Estimated by a model fitted to DFT

crystal; symmetry; case; method; remark; result
zinc-blende CdTe; -; I_Te + V_Te complex carrying total charge +2; estimated HSE06; -; migration energy 1.47 eV
zinc-blende InP; F-43m; Re_In substitutional defect adjacent to the C-on-P substitution; ML-HSE06; shallow levels aren't counted; (+1/0) level measured from the valence band maximum 0.97 eV
molybdenite (MoS2); P63/mmc; B_Mo-V_Mo complex; estimated HSE06; -; neutral complex dissociation energy 1.61 eV
zinc blende gallium arsenide; -; interstitial vanadium diffusion, +1 charge state; ML-predicted DFT-r2SCAN; -; migration barrier 0.9 eV
monoclinic ZrO₂; -; niobium-on-zirconium substitution neighboring a vanadium interstitial defect; estimated hybrid DFT (HSE06); -; complex binding energy (Nb_Zr• + vanadiumᵢ•• ⇌ (Nb_Zr–vanadiumᵢ)•••, > 0 is attractive) -0.25 eV
Y3Al5O12; -; I(O) diffusing via V(O) [-1], garnet; ML-predicted r2SCAN; -; migration barrier 3.93 eV
HfZrO4; Pc; La_Zr-Mn_Hf pair, an ordered alloy; surrogate HSE06; -; binding energy (positive if they attract) (La_Zr(0) + Mn_Hf(+1) → La_Zr–Mn_Hf(+1)) 0.58 eV
theta-Al2O3; C2/m; Se replacing an O atom paired with the O vacancy; ML-HSE06; shallow levels aren't counted; CBM-referenced depth of ε(0/-1) 0.21 eV
bixbyite In2O3; -; single N atom replacing O in the first coordination shell of a single Nb atom replacing In; ML-HSE06; shallow levels aren't counted; ε(+3/+1) − E_V 0.95 eV
α-CaF2; -; nearest-neighbor pair of a W atom occupying a Ca site and a Mg atom occupying a Ca site; estimated HSE06; -; neutral-state association energy 0.23 eV
BAs; -; Pd interstitial in charge state 0, zinc-blende; ML-estimated HSE06; -; kinetic barrier to long-range diffusion 0.99 eV
wurtzite GaN; P63mc; one C atom in place of a host Ga atom and the F_i defect side by side; ML-estimated HSE06; -; complex binding energy for total charge 0 1.48 eV
bixbyite Y2O3; -; Se occupying one O site as a nearest neighbour of substitutional Cl on the O site; ML-estimated HSE06; -; energy released by the reaction Cl_O(-1) + Se_O(0) → Cl_O–Se_O(-1) 0.5 eV
cubic BN; -; +1 state of interstitially diffusing Au; estimated HSE06; -; migration barrier 1.68 eV
rutile TiO2; -; nearest-neighbor pair of substitutional Te on the O sublattice and Mo at a Ti site; ML-estimated HSE06; -; charge-neutral pair binding energy 0.18 eV
zinc-blende ZnSe; -; selenium vacancy beside carbon at a selenium site; surrogate HSE06; shallow levels aren't counted; ε(0/-2) referenced to the valence band edge 1.99 eV
zinc-blende ZnS; -; complex of an Al_Zn substitution and an extra, interstitial nickel atom; ML-HSE06; -; binding energy (Fermi level at the conduction band's bottom) 0.09 eV
β-Ga2O3; C2/m; extra Fe atom between lattice sites in the first coordination shell of Zn occupying one Ga site; estimated HSE06; -; binding energy of the neutral pair 3.48 eV
β-Si3N4; -; C on Si's site next to Zn on Si's site; surrogate HSE06; shallow levels aren't counted; E(-2/-4) − E_VBM 5.06 eV
4H-SiC; -; complex of Al substituting for Si and a Se atom occupying a C site; ML-estimated HSE06; shallow levels aren't counted; E(+1/0) − E_VBM 2.94 eV
m-HfO2; -; Lu on the Hf site next to a V_Hf vacancy; estimated HSE06; shallow levels aren't counted; position of the -3/-5 level above the VBM 2.39 eV
2H-AlN; -; B_Al-Cl_N complex; ML-predicted HSE06; shallow levels aren't counted; ε(+1/0) − E_V 4.64 eV
α-quartz SiO2; -; first-neighbour pair formed by an extra K atom between lattice sites and a single Nb atom replacing Si; ML-HSE06; -; fixed-charge binding energy for Nb_Si(+1) + K_i(+1) → Nb_Si–K_i(+2) -0.74 eV
InGaZnO4; P2/m; O interstitial beside Ag on the In site, an ordered alloy; ML-predicted HSE06; -; binding energy (positive if they attract) (Fermi level at the valence band's top) 0.39 eV